## Mg2SnO4 [Imma], neutral O vacancy, O-rich
ML-r2SCAN results
formation energy: 5.1 eV